Formula & Method & Result \\
\hline
Pbcn CaNb2O6(100) deposited on I-4 Cu2ZnSnS4(100), fit 2 & ML-r²SCAN+rVV10 with HSE06 band edges & VBO (CaNb2O6 − Cu2ZnSnS4) 0.00 eV \\
P4mm BaTiO3(100) deposited on Pmn2_1 Cu2CdSiSe4(110) & ML-r²SCAN+rVV10 with HSE06 band edges & VBO (BaTiO3 − Cu2CdSiSe4) -1.91 eV \\
P-3m1 MgI2(0001) deposited on Pm-3m CsBr(110) & ML-r²SCAN+rVV10 with HSE06 band edges & VBO (MgI2 − CsBr) -0.56 eV \\
Pnma SrHfO3(001) deposited on P4mm BaTiO3(210) & ML-r²SCAN+rVV10 with HSE06 band edges & VBO (SrHfO3 − BaTiO3) -0.69 eV \\